# Estimates from a network trained on simulations for real and hypothetical materials (not first-principles results)

cubic Cu3TaS4(110) grown on cubic NaI(110)
functional: ML-r2SCAN+rVV10
remark: this method failed a lab check
ideal work of separation: 0.58 J m⁻²

Na2CaIn4Bi2P2 [R-3m, #166]
functional: ML-r2SCAN+rVV10
bulk elastic modulus: 37.5 GPa

Ba3La3Y6O16 [Fd-3m, #227]
functional: ML-r2SCAN+rVV10
rigidity modulus: 54 GPa

AgGaSeTe [I212121, #24], missing selenium atom
functional: ML-r2SCAN with HSE06 band edges
remark: further charges may be stable
acceptor ionization energy (0/-1): 0.90 eV

Mn3Si (trimanganese silicide) [Pm-3n, #223], (110) facet
functional: ML-r2SCAN
workfunction: 4.10 eV

SrCdS2O6 [P-1], (100) surface, from the bulk band edges
functional: ML-r2SCAN
ionization energy: 6.79 eV

FrBH4 [P42/nmc, #137], calcium substituting for francium
functional: ML-HSE06
remark: further charges may be stable
donor level (+1/0) above E_v: 5.75 eV

TmPt2 [Fd-3m, #227], (331) facet
functional: ML-r2SCAN
workfunction: 3.81 eV